Estimates for ideal, clean interfaces

## tetragonal ZrAl₃ (101)/cubic Ir (110) stack
surrogate r2SCAN+rVV10 results
W_sep: 5.75 J m⁻²

## hexagonal Ti₂InN (0001)/tetragonal NbTe₄ (111) stack
surrogate r2SCAN+rVV10 results
W_sep: 2.88 J m⁻²

## orthorhombic Fe₃Al₂Si₄ (010)/rhombohedral AgScO₂ (0001) stack
surrogate r2SCAN+rVV10 results
remark: this method failed a lab check: work of separation
W_sep: 2.76 J m⁻²

## β′-TaRu (101)/antifluorite Ir₂P (100) stack
surrogate r2SCAN+rVV10 results
W_sep: 5.88 J m⁻²

## hexagonal Zr₅Si₃ (0001)/rhombohedral KTbS₂ (0001) stack
surrogate r2SCAN+rVV10 results
remark: this method failed a lab check: work of separation
W_sep: 0.94 J m⁻²

## Zr (0001) deposited on VC (110)
surrogate r2SCAN+rVV10 results
remark: this method has passed no lab check, and failed one on pairs that react
W_sep: 5.7 J m⁻²

## tetragonal CdSnAs₂ (110)/tetragonal Cu₂ZnSiTe₄ (110) stack
surrogate r2SCAN+rVV10 results
W_sep: 0.74 J m⁻²

## Pm-3m RuAl(110) on P-3m1 Ag2F(10-10)
surrogate r2SCAN+rVV10 results
W_sep: 2.33 J m⁻²

## WC-type ZrTe (101̄1)/tetragonal Nb₅Se₄ (110) stack
surrogate r2SCAN+rVV10 results
W_sep: 1.67 J m⁻²

## trigonal Se (101̄0)/zircon-type HfSiO₄ (110) stack
surrogate r2SCAN+rVV10 results
W_sep: 0.27 J m⁻²

## cubic Sc₄C₃ (110)/SiO₂ (100) (P4₁2₁2) stack
surrogate r2SCAN+rVV10 results
W_sep: 3.28 J m⁻²

## CuZn (110) deposited on TaC (001)
surrogate r2SCAN+rVV10 results
remark: this method has passed no lab check, and failed one on pairs that react
W_sep: 2.03 J m⁻²

## cubic MgPd (110)/hexagonal NbSi₂ (101̄0) stack
surrogate r2SCAN+rVV10 results
W_sep: 2.44 J m⁻²

## F-43m InP(110) on Pnma SrZrO3(001)
surrogate r2SCAN+rVV10 results
W_sep: 1.25 J m⁻²

## orthorhombic Bi₂SiO₅ (100)/tetragonal Ba₄Sb₂O (001) stack
surrogate r2SCAN+rVV10 results
W_sep: 1.4 J m⁻²

## Cmc21 Bi2GeO5(100) on Fm-3m Cs2TeBr6(100)
surrogate r2SCAN+rVV10 results
W_sep: 0.28 J m⁻²

## Pmn21 WTe2(001) on C2 Ni5Ge3(100)
surrogate r2SCAN+rVV10 results
W_sep: 1.16 J m⁻²

## tetragonal TiAl (101)/orthorhombic Si₂CN₄ (100) stack
surrogate r2SCAN+rVV10 results
remark: this method failed a lab check: work of separation
W_sep: 2.01 J m⁻²

## Fm-3m LiCl(100) on F-43m TaRuSb(110)
surrogate r2SCAN+rVV10 results
W_sep: 0.61 J m⁻²

## WC-type MoP (101̄1)/rhombohedral KErTe₂ (101̄1) stack
surrogate r2SCAN+rVV10 results
remark: this method failed a lab check: work of separation
W_sep: 0.9 J m⁻²

## tetragonal TiAl (001)/tetragonal CuAlSe₂ (103) stack
surrogate r2SCAN+rVV10 results
remark: this method failed a lab check: work of separation
W_sep: 2.84 J m⁻²

## L12 ThRh₃ (110)/cubic PdCu₃ (110) stack
surrogate r2SCAN+rVV10 results
W_sep: 3.52 J m⁻²

## orthorhombic PtO₂ (010)/PbFCl-type BaHBr (001) stack
surrogate r2SCAN+rVV10 results
W_sep: 0.95 J m⁻²

## cubic TmMg (110)/tetragonal PaAs₂ (001) stack
surrogate r2SCAN+rVV10 results
W_sep: 2.21 J m⁻²

## cubic BaMoO₃ (111)/cubic LaS (100) stack
surrogate r2SCAN+rVV10 results
W_sep: 1.48 J m⁻²

## Pm-3m TmTl(111) on I4/mcm Ta2Si(112)
surrogate r2SCAN+rVV10 results
W_sep: 3.15 J m⁻²

## trigonal Zr₅Te₆ (112̄0)/tetragonal Hf₃Si₂ (110) stack
surrogate r2SCAN+rVV10 results
W_sep: 2.76 J m⁻²

## R-3m RbTmS2(0001) on P2/c ZnWO4(110)
surrogate r2SCAN+rVV10 results
W_sep: 0.5 J m⁻²

## β-W (110)/tetragonal Ba₃SiO₅ (001) stack
surrogate r2SCAN+rVV10 results
remark: this method failed a lab check: work of separation
W_sep: 1.47 J m⁻²

## rock-salt LiH (100)/cubic SnF₃ (100) stack
surrogate r2SCAN+rVV10 results
W_sep: 0.49 J m⁻²

## Fm-3m DyH2(111) on P63mc ZnS(10-10) [4H polytype]
surrogate r2SCAN+rVV10 results
remark: this method failed a lab check: work of separation
W_sep: 1.24 J m⁻²

## monoclinic Ni₃Sn₄ (100)/hexagonal WN (101̄2) stack
surrogate r2SCAN+rVV10 results
W_sep: 3.44 J m⁻²